Properties predicted by machine learning (not simulated directly):

| Formula | Space group | Case | Functional | Remark | Result |
|---|---|---|---|---|---|
| monolayer molybdenum disulfide on a Cu3Au(111) electrode | - | - | ML-r2SCAN+rVV10 with HSE06 band edges | this method failed a lab check | barrier height ΦBn 0.50 eV |
| Ag2RaSiS4 | I222, No. 23 | Pr dopant on an Ag site, under the most favorable growth conditions for the defect | ML-r2SCAN with HSE06 band edges | further charges may be stable | defect formation enthalpy with the Fermi energy at midgap 3.08 eV |
| 92.5TiO2-7.5P2O5 glass (mol%) | - | - | ML-r2SCAN+rVV10 | a learned potential made the glass | Young's modulus E 103 GPa |
| Be2GeSiP4 | I-4 | O on P's site | ML-DFT-HSE06 | further charges may be stable | acceptor ionization energy (0/-) 1.20 eV |
| orthorhombic AuFeS | Pnma, no. 62 | - | ML-HSE06+D3 | - | ΔEf -0.19 eV atom⁻¹ |
| hexagonal Cu3Sn | P63/mmc, no. 194 | (0001) facet | ML-r2SCAN+rVV10 | - | workfunction 4.72 eV |
| amorphous Ge17As19Se64 | - | - | ML-r2SCAN+D3 | a learned potential made the glass | form. energy -0.10 eV atom⁻¹ |
| K2MnO3 | Cmcm | - | ML-DFT-HSE06 | - | predicted Eg 2.72 eV |
| Sr5Ti2W2O15 | P-3m1 | - | ML-DFT-r2SCAN | - | ΔEf -3.15 eV atom⁻¹ |
| tetragonal BeGeSb2 | I-42d, no. 122 | (110) facet, from the bulk band edges | ML-DFT-HSE06 | - | ionization energy 4.83 eV |
| rutile-type titanium dioxide (100)–platinum(111) interface | - | - | ML-r2SCAN+rVV10 with HSE06 band edges | - | barrier height ΦBn 0.58 eV |
| V-terminated trivanadium silicide (001)–chromium(110) interface | - | - | ML-r2SCAN+rVV10 | this method failed a lab check | separation work 4.19 J/m2 |